Ge35Si12Te53 glass was studied in an ML model of a learned potential, where its density equals 4.96 g/cm³.
Within an ML model of a learned potential, 78SiO2·17.1Ta2O5·4.9La2O3 glass is found to have a density of 3.91 g/cm³.